Approximate values from a learned model (not calculations).

Q: What does ML-r2SCAN+rVV10 give for the ZnF₂ (101)/AgLaOS (102) interface (remark: this method failed a lab check)?
A: The work per unit area to separate the interface into two free surfaces is 1.02 J m-2.

Q: What does ML-r2SCAN+rVV10 give for the Ti₂O₃ (0001)/AlB2-type YSi₂ (101̄1) interface (remark: this method failed a lab check)?
A: The work per unit area to separate the interface into two free surfaces is 1.77 J m-2.

Q: What does ML-r2SCAN+rVV10 give for the BaWO₄ (001)/CaZn₂P₂ (101̄1) interface (remark: this method failed a lab check)?
A: The work per unit area to separate the interface into two free surfaces is 0.59 J m-2.

Q: What does ML-r2SCAN+rVV10 give for the PtTe₂ (0001)/Fe₄N (110) interface (remark: this method failed a lab check)?
A: The work per unit area to separate the interface into two free surfaces is 2.01 J m-2.

Q: What does ML-r2SCAN+rVV10 give for the Cu₃Al (001)/CoSi₂ (110) interface (remark: this method failed a lab check)?
A: The work per unit area to separate the interface into two free surfaces is 3.06 J m-2.

Q: What does ML-r2SCAN+rVV10 give for the KCl (100)/CdO (100) interface (remark: this method failed a lab check)?
A: The work per unit area to separate the interface into two free surfaces is 0.40 J m-2.

Q: What does ML-r2SCAN+rVV10 give for the ZrSi (010)/BaZnOS (010) interface (remark: this method failed a lab check)?
A: The work per unit area to separate the interface into two free surfaces is 0.69 J m-2.

Task: estimate the ML-r2SCAN+rVV10 result for the ScSi (001)/CaCO₃ (0001) interface (remark: this method failed a lab check).
Answer: work per unit area to separate the interface into two free surfaces 0.98 J m-2

Task: estimate the ML-r2SCAN+rVV10 result for the TlSbTe₂ (0001)/MoSi₂ (001) interface (remark: this method failed a lab check).
Answer: work per unit area to separate the interface into two free surfaces 0.74 J m-2

Task: estimate the ML-r2SCAN+rVV10 result for the HfN (100)/PbS (100) interface (remark: this method failed a lab check).
Answer: work per unit area to separate the interface into two free surfaces 1.44 J m-2

Task: estimate the ML-r2SCAN+rVV10 result for the HfSe₂ (0001)/cubic ZnS (110) interface (remark: this method failed a lab check).
Answer: work per unit area to separate the interface into two free surfaces 0.25 J m-2

Task: estimate the ML-r2SCAN+rVV10 result for P42/mnm FeGa3(101) on I-42d CuInS2(101) (remark: this method failed a lab check).
Answer: work per unit area to separate the interface into two free surfaces 1.52 J m-2

Task: estimate the ML-r2SCAN+rVV10 result for the BaPd (010)/hexagonal MoS₂ (0001) interface (remark: this method failed a lab check).
Answer: work per unit area to separate the interface into two free surfaces 0.78 J m-2

Task: estimate the ML-r2SCAN+rVV10 result for Fm-3m Mg2Ge(111) on Pnnm OsP2(010) (remark: this method failed a lab check).
Answer: work per unit area to separate the interface into two free surfaces 1.24 J m-2

Q: What does ML-r2SCAN+rVV10 give for C2/m Ta2Te3(20-1) on I-42d AgInS2(110), fit 2 (remark: this method failed a lab check)?
A: The work per unit area to separate the interface into two free surfaces is 0.26 J m-2.

Task: estimate the ML-r2SCAN+rVV10 result for the CuNbO₃ (110)/Bi₂TeO₆ (110) interface (remark: this method failed a lab check).
Answer: work per unit area to separate the interface into two free surfaces 1.44 J m-2

Q: What does ML-r2SCAN+rVV10 give for the Zr₃Si (100)/Ca₄P₂O (001) interface, fit 2 (remark: this method failed a lab check)?
A: The work per unit area to separate the interface into two free surfaces is 1.60 J m-2.

Task: estimate the ML-r2SCAN+rVV10 result for Pnma PtSi(101) on Fm-3m KBr(110), fit 3 (remark: this method failed a lab check).
Answer: work per unit area to separate the interface into two free surfaces 0.45 J m-2

Task: estimate the ML-r2SCAN+rVV10 result for the MoSi₂ (001)/SrBi₂Ta₂O₉ (100) interface (remark: this method failed a lab check).
Answer: work per unit area to separate the interface into two free surfaces 2.35 J m-2

Task: estimate the ML-r2SCAN+rVV10 result for the ZrGeO₄ (112)/CuGaSe₂ (101) interface (remark: this method failed a lab check).
Answer: work per unit area to separate the interface into two free surfaces 0.87 J m-2

Q: What does ML-r2SCAN+rVV10 give for Cmcm SrSn(111) on P-62m CaAgP(10-10) (remark: this method failed a lab check)?
A: The work per unit area to separate the interface into two free surfaces is 1.38 J m-2.

Task: estimate the ML-r2SCAN+rVV10 result for the TiPtGe (110)/Zn₂SnO₄ (100) [spinel (110)] interface, fit 2 (remark: this method failed a lab check).
Answer: work per unit area to separate the interface into two free surfaces 2.73 J m-2

Q: What does ML-r2SCAN+rVV10 give for the Ar (111)/CaCuF₆ (101̄0) [R3̄m] interface (remark: this method failed a lab check)?
A: The work per unit area to separate the interface into two free surfaces is 0.16 J m-2.

Task: estimate the ML-r2SCAN+rVV10 result for the CuInS₂ (101)/AlP (110) interface (remark: this method failed a lab check).
Answer: work per unit area to separate the interface into two free surfaces 1.15 J m-2

Q: What does ML-r2SCAN+rVV10 give for Fm-3m Au(110) on Pm-3n Nb3Te(110) (remark: this method failed a lab check)?
A: The work per unit area to separate the interface into two free surfaces is 4.29 J m-2.

Q: What does ML-r2SCAN+rVV10 give for the GeS (100)/GdGaO₃ (110) interface (remark: this method failed a lab check)?
A: The work per unit area to separate the interface into two free surfaces is 0.73 J m-2.

Q: What does ML-r2SCAN+rVV10 give for the CaGa₂As₂ (112̄0)/MgSe₂ (110) interface (remark: this method failed a lab check)?
A: The work per unit area to separate the interface into two free surfaces is 1.13 J m-2.

Task: estimate the ML-r2SCAN+rVV10 result for the TiN (100)/SrTiO₃ (110) interface (remark: this method failed a lab check).
Answer: work per unit area to separate the interface into two free surfaces 1.24 J m-2

Q: What does ML-r2SCAN+rVV10 give for the BAs (110)/BaGeF₆ (011̄2) interface (remark: this method failed a lab check)?
A: The work per unit area to separate the interface into two free surfaces is 0.30 J m-2.

Task: estimate the ML-r2SCAN+rVV10 result for the In (101)/Ga₂Se₃ (010) interface, fit 2 (remark: this method failed a lab check).
Answer: work per unit area to separate the interface into two free surfaces 0.58 J m-2

Q: What does ML-r2SCAN+rVV10 give for the TiAl (101)/Ag₂O₃ (010) interface (remark: this method failed a lab check)?
A: The work per unit area to separate the interface into two free surfaces is 6.96 J m-2.

Task: estimate the ML-r2SCAN+rVV10 result for the XeF₄ (102̄)/BP (100) interface (remark: this method failed a lab check).
Answer: work per unit area to separate the interface into two free surfaces 3.95 J m-2